{"formula": "YTiF₇", "sg": "#14", "xc": "ML-r2SCAN+U", "bulk modulus [GPa]": 60}
{"formula": "PdS₂(001) (Pbca) on top of CdS(110) (F4̄3m)", "xc": "ML-r2SCAN+rVV10 with HSE06 band edges", "valence offset (film less substrate) [eV]": 1.20}
{"formula": "Cs2PdSe2", "sg": "Immm", "case": "(110) surface, from the bulk band edges", "xc": "ML-HSE", "ionization energy [eV]": 3.81}
{"formula": "ThOs₄As₁₀P₂", "sg": "#12", "xc": "ML-r²SCAN", "shear modulus [GPa]": 111}
{"formula": "FeHfZrS5", "sg": "C2/m", "xc": "ML-HSE06+D3", "predicted band gap [eV]": 1.27}
{"formula": "Ba3VGaPtO8", "sg": "R3c", "case": "(11-20) surface, from the bulk band edges", "xc": "ML-HSE", "ionization energy [eV]": 4.08}
{"formula": "Na3GaSnAu", "sg": "P1", "xc": "ML-r²SCAN", "plasma frequency [eV]": 2.21}
{"formula": "LiCeYS₄", "sg": "#74", "xc": "ML-r2SCAN+rVV10", "hole mass [m_e]": 1.53}